Output of a DFT surrogate for possibly hypothetical materials (not simulated directly).

| crystal | space group | system | functional | remark | (0/−1) CTL above the VBM [eV] |
|---|---|---|---|---|---|
| rhombohedral Bi<sub>6</sub>MnSe<sub>10</sub> | R-3m | substitutional nickel impurity at the manganese site | ML-r2SCAN with HSE06 band edges | further charges may be stable | 0.76 |
| tetragonal Ra<sub>2</sub>GeSiP<sub>4</sub> | I-4 | substitutional lithium impurity at the radium site | ML-HSE06 hybrid DFT | further charges may be stable | 0.08 |
| orthorhombic AgPS | Pnma | substitutional nitrogen impurity at the sulfur site | ML-r2SCAN with HSE06 band edges | further charges may be stable | 0.14 |
| monoclinic NaSbS<sub>2</sub> | C2/c | antimony self-interstitial | ML-r2SCAN with HSE06 band edges | further charges may be stable | 0.66 |
| monoclinic Rb<sub>2</sub>YCo<sub>3</sub>CuS<sub>6</sub> | Pm | substitutional zirconium impurity at the yttrium site | ML-HSE06 hybrid DFT | further charges may be stable | 2.02 |
| rhombohedral Sr<sub>7</sub>Zr(BO<sub>3</sub>)<sub>6</sub> | R-3 | substitutional nitrogen impurity at the oxygen site | ML-HSE06 hybrid DFT | further charges may be stable | 2.20 |
| rhombohedral SrCO<sub>3</sub> | R-3c | substitutional scandium impurity at the strontium site | ML-DD-RSH-CAM | further charges may be stable | 7.93 |
| antifluorite Mg<sub>2</sub>C | - | substitutional iron impurity at the magnesium site | ML-HSE06 hybrid DFT | further charges may be stable | 1.35 |
| Ruddlesden–Popper Ba<sub>3</sub>Zr<sub>2</sub>O<sub>7</sub> | - | substitutional carbon impurity at the oxygen site | ML-r2SCAN with HSE06 band edges | further charges may be stable | 2.82 |
| monoclinic Cs<sub>5</sub>BiMo<sub>4</sub>O<sub>16</sub> | C2/c | substitutional calcium impurity at the oxygen site | ML-r2SCAN with HSE06 band edges | further charges may be stable | 4.07 |
| spinel Mg<sub>2</sub>GeO<sub>4</sub> | - | substitutional iron impurity at the magnesium site | ML-DD-RSH-CAM | further charges may be stable | 7.14 |
| tetragonal InAlAs<sub>2</sub> | I-42d | substitutional iron impurity at the indium site | ML-r2SCAN+rVV10 with HSE06 band edges | further charges may be stable | 0.87 |
| LiAlTe2 | I-42d | interstitial Te | ML-HSE06 hybrid DFT | further charges may be stable | 2.30 |
| orthorhombic SrZn<sub>2</sub>O<sub>3</sub> | Immm | substitutional lithium impurity at the strontium site | ML-HSE06 hybrid DFT | further charges may be stable | 0.00 |
| monoclinic Cs<sub>3</sub>Y(PO<sub>4</sub>)<sub>2</sub> | P2<sub>1</sub> | substitutional magnesium impurity at the yttrium site | ML-HSE06 hybrid DFT | further charges may be stable | 0.98 |
| LiAlSi2As4 | Pna21 | As vacancy | ML-r2SCAN with HSE06 band edges | further charges may be stable | 0.86 |